| compound | symmetry | functional | Debye-averaged speed of sound [km/s] |
|---|---|---|---|
| Y6Pd2Ga | Immm | ML-r2SCAN | 2.41 |